{"compound": "CsMnCrF6", "space_group": "Imma", "method": "ML-r²SCAN+U", "saturation magnetic polarisation J_s [T]": 0.220}
{"compound": "CrFeBiSBr13", "space_group": "P1", "method": "ML-r²SCAN+U+rVV10", "saturation magnetic polarisation J_s [T]": 0.055}
{"compound": "titanium vanadium oxide TiVO4", "space_group": "#7", "method": "ML-r²SCAN+U", "saturation magnetic polarisation J_s [T]": 0.201}
{"compound": "BaGa4La5Ni4Pt4", "space_group": "#166", "method": "ML-DFT-r2SCAN", "saturation magnetic polarisation J_s [T]": 0.028}